Surrogate-model predictions for known or invented materials (not calculations)

ML-r2SCAN run on Sr3Ir9Sn3Si2 [P-62m] finished: predicted band gap = 0.00 eV
ML-r2SCAN run on Sm2MnN2 [I4/mmm] finished: bulk modulus = 129 GPa